Surrogate-model predictions

compound  system  theory  result
4H-SiC  substitutional Be on the Si site adjacent to substitutional K on the Si site  ML-estimated HSE06  complex binding energy with E_F at mid-gap 0.77 eV
bromellite (BeO)  single Nb atom replacing Be and a single K interstitial on neighbouring sites  ML-HSE06  complex binding energy for total charge -3 2.29 eV